Estimates for ideal, clean interfaces

Ba₃P₄(010) grown on AlGaN₂(010) [wurtzite (10-10)]
functional: surrogate r2SCAN+rVV10
work of separation (WoS): 1 J/m^2

niobium-tin(110) grown on sodium(100)
functional: surrogate r2SCAN+rVV10
work of separation (WoS): 1.2 J/m^2

LiGa(110) grown on scandium(III) sulfide (001)
functional: surrogate r2SCAN+rVV10
remark: this method failed a lab check: work of separation
work of separation (WoS): 1.1 J/m^2

palladium silicide (101̄0) grown on lead(111)
functional: surrogate r2SCAN+rVV10
work of separation (WoS): 2 J/m^2

rhenium(0001) bonded to Ti-terminated titanium tin carbide (0001)
functional: surrogate r2SCAN+rVV10
remark: this method has passed no lab check, and failed one on pairs that react
interfacial cleavage energy: 5.2 J/m^2

Pnma ZrPtGe(001) on F-43m Li2AgSb(100)
functional: surrogate r2SCAN+rVV10
remark: this method failed a lab check: work of separation
work of separation (WoS): 2 J/m^2

nickel(100) grown on LiPd(101̄0)
functional: surrogate r2SCAN+rVV10
work of separation (WoS): 3.4 J/m^2

R-3m B(01-12) on F-43m BN(100)
functional: surrogate r2SCAN+rVV10
work of separation (WoS): 3.7 J/m^2